# Learned estimates of DFT results for known or invented materials (not first-principles results)

We ran ML-DFT (r2SCAN) on Sc5CoRh4 (#123) and found that its plasma frequency is 3.62 eV. When HgSbP (C2) is calculated with ML-r2SCAN+rVV10, the plasma frequency is 2.57 eV. We ran ML-DFT (r2SCAN) on MnIn3Pd14Au9 (#191) and found that its plasma frequency is 4.46 eV. We ran ML-DFT (r2SCAN) on FeRh4Ge2 (Pmm2) and found that its plasma frequency is 3.13 eV. When AsO(SeO4) (C2/c) is calculated with ML-DFT (r2SCAN), the plasma frequency is 2.18 eV. We ran ML-DFT (r2SCAN) on Sc3TeS (#11) and found that its plasma frequency is 2.02 eV. When LaSc3Ir6Ru2 (#35) is calculated with ML-DFT (r2SCAN), the plasma frequency is 3.21 eV. We ran ML-DFT (r2SCAN) on Sb2Ga3 (P4/mbm) and found that its plasma frequency is 5.00 eV. We ran ML-DFT (r2SCAN) on Y2Zr6ScNi3 (#99) and found that its plasma frequency is 2.87 eV. When FeCoNiAl (#216) is calculated with ML-DFT (r2SCAN), the plasma frequency is 6.52 eV. We ran ML-DFT (r2SCAN) on Mg7TiNbPb3 (#129) and found that its plasma frequency is 3.07 eV. When Ca4TaAl8Ga6Si (P1) is calculated with ML-DFT (r2SCAN), the plasma frequency is 3.21 eV. We ran ML-DFT (r2SCAN) on AuAlSi2 (Pm) and found that its plasma frequency is 3.55 eV. We ran ML-DFT (r2SCAN) on SrZn2Sn2 (P4/nmm) and found that its plasma frequency is 4.97 eV. We ran ML-DFT (r2SCAN) on Y2Au2Al (P4/mbm) and found that its plasma energy ħω_p (r2SCAN) is 4.25 eV. When Y12Nb3Sb10Te6As3 (P2/m) is calculated with ML-r2SCAN+rVV10, the plasma frequency is 1.66 eV.